Estimated by a model fitted to DFT

At the ML-HSE06 level, a complex of B at a site normally held by C and interstitial Ni at nearest-neighbour separation in 4H-SiC (P63mc) shows an energy released by the reaction B_C(0) + Ni_i(+1) → B_C–Ni_i(+1) of 1.61 eV.

According to ML-estimated HSE06, the nearest-neighbour pair of the Sb_Si substitutional defect and a single O interstitial in β-Si3N4 has a binding energy (attraction positive) for Sb_Si(+1) + O_i(-2) → Sb_Si–O_i(-1) of 2.05 eV.

At the ML-HSE06 level, the Ta_Zr-Ta_Zr pair in monoclinic ZrO2 (P21/c) shows a binding energy for E_F pinned at the conduction band's bottom of 0.18 eV.

At the surrogate HSE06 level, a nearest-neighbor pair of strontium replacing a gallium atom and iron on the gallium site in wurtzite GaN (P63mc) shows a E_B (neutral) of 0.41 eV.

At the estimated HSE06 level, a complex of Mg on the Zn sublattice and one N atom in an interstitial position at nearest-neighbour separation in zinc-blende ZnS (F-43m) shows a binding energy with pair and constituents neutral of 0.33 eV.

At the ML-HSE06 level, Sn on W's site next to interstitial Li in 2H-WS2 (P63/mmc) shows a pair binding energy for a Fermi level at the valence band's top of 0.27 eV.

At the ML-estimated HSE06 level, a complex of Ti in place of one La atom and Zn in place of one Al atom in rhombohedral LaAlO3 shows a binding energy at E_F = mid-gap of 0.44 eV.

According to surrogate HSE06, Sc at a site normally held by Hf adjacent to the Mn-on-Hf substitution in polar orthorhombic HfO2 has a complex binding energy for total charge -1 of 0.06 eV.

At the surrogate HSE06 level, the 1NN complex of substitutional Ti on the Si site with the Zn_Si substitutional defect in sinoite (Si2N2O) shows a pair binding energy for a Fermi level at mid-gap of 0.32 eV.

According to estimated HSE06, an Al atom occupying a Hf site paired with Cu in place of one Hf atom in HfZrO4 (Pc) (an ordered alloy) has a binding energy (positive if they attract) (Al_Hf(-1) + Cu_Hf(-2) → Al_Hf–Cu_Hf(-3)) of 0.21 eV.

According to ML-estimated HSE06, a single As atom replacing Te adjacent to a single Mn atom replacing Zn in zinc-blende ZnTe has a binding energy (positive if they attract) (between neutral defects) of 0.7 eV.

At the ML-estimated HSE06 level, a complex of a single Na atom replacing Ca and N substituting for F at nearest-neighbour separation in fluorite CaF2 shows a binding energy (positive if they attract) (N_F(0) + Na_Ca(-1) → N_F–Na_Ca(-1)) of 0.24 eV.

According to ML-HSE06, a complex of F at an O site and the Mg vacancy in MgO (Fm-3m) has a complex binding energy, F_O(+1) + v_Mg(-1) → F_O–v_Mg(0) of 1.02 eV.

According to estimated HSE06, the Ta-on-Al substitution next to the Hf_Al substitutional defect in wurtzite AlN has a binding energy of the complex formed via Hf_Al(-1) + Ta_Al(0) → Hf_Al–Ta_Al(-1) of 1.75 eV.

At the ML-predicted HSE06 hybrid DFT level, the complex formed by a vanadium interstitial and a Sb dopant on an Al site in sapphire (Al2O3) shows an association energy (positive if bound) for Sb_Al^{0} + vanadium_i^{+1} -> (Sb_Al-vanadium_i)^{+1} of 1.16 eV.

At the ML-estimated HSE06 level, a Si_As substitution beside substitutional P on the As sublattice in zinc-blende GaAs shows a binding energy with the Fermi level at mid-gap of 0.02 eV.

According to ML-HSE06, C on Ge's site next to Re on Ge's site in zinc-blende SiGe (an ordered alloy) has a binding energy (Fermi level at the valence band's top) of -0.13 eV.

According to ML-predicted HSE06, the Cu interstitial and a single Fe interstitial on neighbouring sites in molybdenite (MoS2) (P63/mmc) has an energy lowering upon pairing, Cu_i(+1) + Fe_i(+1) → Cu_i–Fe_i(+2) of -0.16 eV.

At the ML-estimated HSE06 level, substitutional Si on the Hf sublattice paired with a Fe atom at an interstitial site in HfSiO4 (I41/amd) shows a binding energy when E_F lies at the conduction band's bottom of 0.71 eV.

At the surrogate HSE06 level, the Zn_Ge substitutional defect adjacent to O at an interstitial site in Ge-I shows a binding energy, neutral complex from neutral partners of 0.21 eV.

At the estimated HSE06 level, Al on B's site next to S on N's site in cubic BN shows a neutral-state association energy of -0.63 eV.

At the surrogate HSE06 level, Lu on In's site next to interstitial F in CuAu-I ordered InGaAs2 (an ordered alloy) shows a neutral binding energy of 0.36 eV.

According to ML-predicted HSE06, a nearest-neighbor pair of Hf replacing an In atom and Ca replacing an In atom in bixbyite In2O3 has a binding energy for all-neutral constituents of 2.53 eV.

At the ML-estimated HSE06 level, As on W's site next to N on Se's site in 2H-WSe2 (P63/mmc) shows a binding energy, neutral complex from neutral partners of 0.34 eV.

According to estimated HSE06, the nearest-neighbour pair of a single Au atom replacing Si and Au on the Si sublattice in silicon has an energy gain upon Au_Si(0) + Au_Si(+1) → Au_Si–Au_Si(+1) of 1.45 eV.

At the ML-estimated HSE06 level, the nearest-neighbour pair of substitutional Ni on the Sc site and O at an interstitial site in bixbyite Sc2O3 shows a binding energy when E_F lies at mid-gap of -0.08 eV.

At the surrogate HSE06 level, an arsenic atom occupying an antimony site next to zinc on the gallium site in zinc-blende GaSb shows an energy lowering upon pairing, As_Sb(0) + Zn_Ga(-1) → As_Sb–Zn_Ga(-1) of 0.08 eV.

According to surrogate HSE06, P substituting for Y paired with a Se atom occupying an O site in bixbyite Y2O3 has a binding energy for E_F pinned at mid-gap of 1.31 eV.

According to ML-predicted HSE06, Re on Ga's site next to a vacancy of O in β-Ga2O3 has a neutral binding energy of 0.41 eV.

At the ML-HSE06 level, Ca on Cd's site next to Mg on Cd's site in zinc-blende CdTe shows a E_B (neutral) of 0.04 eV.

At the surrogate HSE06 level, a Sb_Zn substitution beside Hf at an In site in crystalline InGaZnO4, with Ga and Zn ordered in rows shows an equilibrium binding energy at the conduction band's bottom of -0.13 eV.

At the surrogate HSE06 level, Ge on the C site paired with an extra, interstitial Cr atom in diamond shows a binding energy (positive if they attract) (between neutral defects) of 0.86 eV.